Predictions of a model fitted to DFT (not calculations).

Pb(001)/LiYF4(112) by ML-r2SCAN+rVV10 → spacing 2.7 Å
MgZr4Ag (P4/mmm) by ML-r²SCAN → interband ε2 (1.5 eV) 30
ScGe/InAlAs2(001) interface by ML-r2SCAN with HSE06 band edges (remark: this method failed a lab check) → hole barrier 1.1 eV
VNb2Si2 (P4/mbm) by ML-r²SCAN → least unscreened plasma energy over polarisations 3.0 eV
Ca2YBiO6 (R3) by ML-r2SCAN+SOC → r2SCAN gap with the coupling 2.8 eV
Mo2CuSn3 (Pnma) by ML-r²SCAN → density 8.9 g/cm³
Ba2MgCoMo2F14 (C2/c) by ML-r2SCAN+U → largest atomic moment 2.5 μB
RbZn2AuCl8 (R-3) by ML-r2SCAN+rVV10 → predicted least direct gap 1.3 eV
WTe4O5F20 (P-1) by ML-r2SCAN+rVV10 → cohesive energy 3.7 eV/atom
La2SiSn2Mo2SO14 (Pbcm), at 300 K by ML-r²SCAN → lattice thermal conductivity (c) 1.6 W/(m K)
In2Ag3BP2Se10 (P-1) by ML-r2SCAN+rVV10 and r2SCAN → total infrared intensity 3298 km/mol
NiPd2Pt (C2/m) by ML-r²SCAN → interband ε2 (1.5 eV) 30